Values estimated by a neural network for materials that may not exist (not first-principles results).

crystal  symmetry  system  method  remark  result
La2Mg5Zn5  No. 47  neutral lanthanum vacancy (VLa), La-rich  ML-r²SCAN  -  energy of formation 3.09 eV
SrMg2Bi2(10-11) (P-3m1) on a CaTe(100) (Fm-3m) substrate, lattice match 2  -  -  ML-r²SCAN+rVV10 with HSE06 band edges  -  Ev(SrMg2Bi2) - Ev(CaTe) 1.41 eV
Y2Ni5Si4  No. 166  -  ML-r²SCAN  -  incompressibility 147 GPa
amorphous Ga11Ge11S78  -  -  ML-r²SCAN+D3  a learned potential made the glass  estimated Eg excluding tail states 1.95 eV
Li10Al14O25Cl2  No. 196  -  ML-r²SCAN  without LO-TO splitting  highest phonon wavenumber at q = 0 (without LO–TO splitting) 881 cm^-1
TiAl3(101) (I4/mmm)/TbNiSb(110) (F-43m) contact, lattice match 3  -  -  ML-r²SCAN+rVV10 with HSE06 band edges  this method failed a lab check; 4f levels left out  electron injection barrier 0.16 eV
NbSe2/monolayer HfSe2 junction  -  -  ML-r²SCAN+rVV10 with HSE06 band edges  this method failed a lab check  electron injection barrier 0.88 eV
ZnGa2SnP4  No. 31  (210) slab  ML-RPBE  -  DFT-RPBE adsorption energy E_ads of H -0.08 eV
In(101)/C49-type TiSi2(010)  -  -  ML-r²SCAN+rVV10  this method failed a lab check  separation work 1.57 J/m²
LaInO3/CaHf0.25Sn0.75O3 on PbSn0.75Ti0.25O3(001)  -  -  an ML model of a dielectric-dependent hybrid + spin-orbit coupling  this method failed a lab check  Ec(CaHf0.25Sn0.75O3) - Ec(LaInO3) -0.38 eV
KxAg1−xNbO3 (x = 0.5)/LaScO3 heterojunction, pseudomorphic on BaTiO3(001)  -  -  an ML model of a dielectric-dependent hybrid + spin-orbit coupling  this method failed a lab check  Ec(LaScO3) - Ec(K0.5Ag0.5NbO3) 3.14 eV
Y2ZnSi3  No. 70  (110) slab  ML-r²SCAN  -  work function Φ 4.00 eV